HoCoPt5 in P4/mmm | ML-r²SCAN | sunlight absorbed by an opaque piece: 38.6 %